Estimated by a model fitted to DFT

ML-predicted HSE06 gives the first-neighbour pair formed by Ga at an interstitial site and the Li interstitial in zinc-blende GaAs (F-43m) an equilibrium binding energy at mid-gap of -0.07 eV. ML-estimated HSE06 gives Lu at a Hf site paired with a Ni atom at an interstitial site in o-HfO2 (Pca21) a binding energy of the neutral pair of 3.08 eV.